A fitted model's guesses for real and hypothetical materials:

With ML-r2SCAN, we obtain for Yb3Si5 on AlN(10-10) an interface energy of 1.86 J/m².
Calculations on Ga$_2$AsSb(001) with a TiCu$_2$Al overlayer with ML-r2SCAN yield an interface energy of 0.87 J/m².
With ML-r2SCAN, we obtain for Ge(111) with an IrSn$_2$ overlayer an interface energy of 0.69 J/m².
Calculations on Mo3Ge on c-BN(110) with ML-r2SCAN yield an interface energy of 3.90 J/m².
With ML-r2SCAN, we obtain for Ga$_2$AsSb(001) with a Ti$_2$N overlayer an interface energy of 0.86 J/m².
Calculations on ZnS(001) with a PtSi overlayer with ML-r2SCAN yield an interface energy of 1.09 J/m².
Calculations on AlN(000$\bar{1}$) with a PdTe overlayer with ML-r2SCAN yield an interface energy of 1.89 J/m².
Calculations on Ga$_2$AsSb(001) with a Rh$_2$Si overlayer with ML-r2SCAN yield an interface energy of 0.80 J/m².
With ML-r2SCAN, we obtain for GaP(001) with a HfIr$_3$ overlayer an interface energy of 0.51 J/m².
Calculations on F-terminated diamond(110) with a NiP$_3$ overlayer with ML-r2SCAN yield an interface energy of -3.46 J/m².
Calculations on β-Ga$_2$O$_3$(001) with a TiFe$_2$Ga overlayer with ML-r2SCAN yield an interface energy of 0.23 J/m².
Calculations on Ge(001) with a Mn$_3$GaC overlayer with ML-r2SCAN yield an interface energy of 2.05 J/m².
Calculations on CdSe(10$\bar{1}$0) with a HfSi overlayer with ML-r2SCAN yield an interface energy of 0.36 J/m².
Calculations on Zr5Si3 on 3C-SiC(110) with ML-r2SCAN yield an interface energy of 2.10 J/m².
With ML-r2SCAN, we obtain for AlP(001) with a ZrZn overlayer an interface energy of 0.15 J/m².
With ML-r2SCAN, we obtain for AlSb(001) with a ZrNi$_2$Ga overlayer an interface energy of 0.43 J/m².